Machine-learning estimates, not calculations

Within estimated hybrid DFT (HSE06), a defect pair of a substitutional Au dopant and a substitutional P dopant (AuC–PC) in C (carbon) (space group Fd-3m, #227) (remark: shallow levels aren't counted) is found to have a charge-state transition level (-/2-) under the CBM of 1.21 eV.
Within ML-hybrid DFT (HSE06), Hf on Sn's site next to a vacancy of Sn in rutile SnO2 (space group P42/mnm) (remark: shallow levels aren't counted) is found to have a charge-state transition level (2+/+) under the CBM of 2.76 eV.
Within ML-hybrid DFT (HSE06), a defect pair of a Ga dopant on a N site and an interstitial H atom (Ga(N)–H(i)) in BN (boron nitride) (space group F-43m, #216) (remark: shallow levels aren't counted) is found to have a charge-state transition level (3+/2+) under the CBM of 5.59 eV.
A defect pair of a N dopant on an O site and a Sn dopant on a Hf site (NO–SnHf) in monoclinic hafnium oxide (space group P2_1/c, #14) was studied in ML-estimated hybrid DFT (HSE06) (remark: shallow levels aren't counted), where its charge-state transition level (4+/3+) under the CBM equals 4.61 eV.
A defect pair of a Li dopant on a Mg site and a N dopant on an O site (LiMg–NO) in MgO (magnesium oxide) was studied in ML-hybrid DFT (HSE06) (remark: shallow levels aren't counted), where its charge-state transition level (-/2-) under the CBM equals 3.25 eV.
Within ML-estimated hybrid DFT (HSE06), a defect pair of a S dopant on an O site and a S dopant on an O site (SO–SO) in wurtzite beryllium oxide (space group P6_3mc, #186) (remark: shallow levels aren't counted) is found to have a charge-state transition level (+/0) under the CBM of 7.61 eV.
Within ML-hybrid DFT (HSE06), K on Si's site next to P on Si's site in 4H-SiC (space group P63mc) (remark: shallow levels aren't counted) is found to have a charge-state transition level (2+/+) under the CBM of 2.83 eV.
A defect pair of an Al dopant on a Si site and a W dopant on a Si site (AlSi–WSi) in sinoite (disilicon dinitride oxide) was studied in ML-predicted hybrid DFT (HSE06) (remark: shallow levels aren't counted), where its charge-state transition level (-/2-) under the CBM equals 0.65 eV.